{"formula": "NaV2H3NO4F3", "sg": "No. 43", "xc": "ML-HSE", "predicted band gap E_g [eV]": 3.97}